Machine-learning estimates, not calculations

We ran ML-estimated r2SCAN+rVV10 on the Ti2N(111)–Ni(001) interface (remark: this method has passed no lab check, and failed one on pairs that react) and found that its work of interfacial separation per unit area is 4 J m-2.
We ran ML-estimated r2SCAN+rVV10 on IrGe(001) (Pnma) covered by MnAs(10-10) (P63/mmc) and found that its interface separation energy is 2.6 J m-2.
We ran ML-estimated r2SCAN+rVV10 on P63/mmc La(0001) on Pnma NiGe(101) and found that its interface separation energy is 3 J m-2.
We ran ML-estimated r2SCAN+rVV10 on CaPtO3(110) (Cmcm) covered by CuBS2(101) (I-42d) and found that its interface separation energy is 1.6 J m-2.
We ran ML-estimated r2SCAN+rVV10 on the Zr-ended SrZrO3(010)–RuAl(110) interface (remark: this method failed a lab check: a work of adhesion's change between two substrates) and found that its work of interfacial separation per unit area is 1.6 J m-2.
We ran ML-estimated r2SCAN+rVV10 on the Si-ended V3Si(111)–CuAu(101) interface (remark: this method has passed no lab check, and failed one on pairs that react) and found that its work of interfacial separation per unit area is 3.1 J m-2.
We ran ML-estimated r2SCAN+rVV10 on Al(100) (Fm-3m) covered by ThTe(111) (Pm-3m) and found that its interface separation energy is 2 J m-2.
We ran ML-estimated r2SCAN+rVV10 on Pm-3m SrMnO3(111) on R-3c LaAlO3(0001) and found that its interface separation energy is 2 J m-2.
When Au(100) (Fm-3m) covered by WN(10-10) (P-6m2) is calculated with ML-estimated r2SCAN+rVV10, the interface separation energy is 1.4 J m-2.
We ran ML-estimated r2SCAN+rVV10 on La2O3(0001) (P-3m1) covered by LaRu2(111) (Fd-3m) (remark: this method failed a lab check: work of separation) and found that its interface separation energy is 1.3 J m-2.
When P63/mmc Ti(0001) on Pm-3m ZrIr3(100) is calculated with ML-estimated r2SCAN+rVV10, the interface separation energy is 6.8 J m-2.
When C2/m Ga2O3(100) on C2/c V2Se9(110) is calculated with ML-estimated r2SCAN+rVV10, the interface separation energy is 0.2 J m-2.
When CoGa(110) (Pm-3m) covered by Ho(0001) (P63/mmc) is calculated with ML-estimated r2SCAN+rVV10, the interface separation energy is 3.3 J m-2.
We ran ML-estimated r2SCAN+rVV10 on Bi2Te2Se(0001) (R-3m) covered by YbSi2(10-11) (P6/mmm) (remark: this method failed a lab check: work of separation) and found that its interface separation energy is 0.6 J m-2.
We ran ML-estimated r2SCAN+rVV10 on Fm-3m NdS(100) on I4/mcm RbN3(112) (remark: this method failed a lab check: work of separation) and found that its interface separation energy is 0.7 J m-2.
We ran ML-estimated r2SCAN+rVV10 on Si(111) (Fd-3m) covered by K2PdCl6(111) (Fm-3m) and found that its interface separation energy is 1.6 J m-2.
We ran ML-estimated r2SCAN+rVV10 on YTaO4(001) (P2/c) covered by Ru2Si(001) (Pnma) (remark: this method failed a lab check: work of separation) and found that its interface separation energy is 1.2 J m-2.
When Y2BiO2(101) (I4/mmm) covered by HoS(100) (Fm-3m) is calculated with ML-estimated r2SCAN+rVV10, the interface separation energy is 1.1 J m-2.
We ran ML-estimated r2SCAN+rVV10 on P63/mmc SrIn2P2(10-10) on F-43m VFeSb(110) and found that its interface separation energy is 1.5 J m-2.
We ran ML-estimated r2SCAN+rVV10 on Pm-3m PrB6(111) on R-3c InF3(0001) (remark: this method failed a lab check: work of separation) and found that its interface separation energy is 0.9 J m-2.
When Nb2C(100) (Pnma) covered by Tm(0001) (P63/mmc) is calculated with ML-estimated r2SCAN+rVV10, the interface separation energy is 3.5 J m-2.
We ran ML-estimated r2SCAN+rVV10 on CuAlS2(110) (I-42d) covered by InAs(110) (F-43m) and found that its interface separation energy is 0.6 J m-2.
We ran ML-estimated r2SCAN+rVV10 on P6/mmm FeSn(10-10) on Pnma IrSi(011) and found that its interface separation energy is 2.6 J m-2.
When the Nb2C(01−12)–Sb(0001) interface is calculated with ML-estimated r2SCAN+rVV10 (remark: this method has passed no lab check, and failed one on pairs that react), the work of interfacial separation per unit area is 2.2 J m-2.
We ran ML-estimated r2SCAN+rVV10 on MgIn2S4(100) (Fd-3m) covered by ScPt3(100) (Pm-3m) (remark: this method failed a lab check: work of separation) and found that its interface separation energy is 1.9 J m-2.
We ran ML-estimated r2SCAN+rVV10 on Pd5B2(100) (C2/c) covered by Pd3Sn(111) (Pm-3m) and found that its interface separation energy is 2.9 J m-2.
When K2Se3(010) (Cmc21) covered by BaMoO4(112) (I41/a) is calculated with ML-estimated r2SCAN+rVV10, the interface separation energy is 0.4 J m-2.
When TmAu(110) (Pm-3m) covered by LaPb3(110) (Pm-3m) is calculated with ML-estimated r2SCAN+rVV10, the interface separation energy is 1.9 J m-2.
We ran ML-estimated r2SCAN+rVV10 on Os(0001) (P63/mmc) covered by MnPt(001) (P4/mmm) and found that its interface separation energy is 5 J m-2.
We ran ML-estimated r2SCAN+rVV10 on Im-3m Li(100) on Fd-3m Ge(111) (remark: this method failed a lab check: work of separation) and found that its interface separation energy is 2.2 J m-2.
When YZn(111) (Pm-3m) covered by LuPd(110) (Pm-3m) is calculated with ML-estimated r2SCAN+rVV10, the interface separation energy is 2.2 J m-2.
We ran ML-estimated r2SCAN+rVV10 on CaPdF6(01-12) (R-3) covered by GaPO4(10-10) (P3121) and found that its interface separation energy is 0.6 J m-2.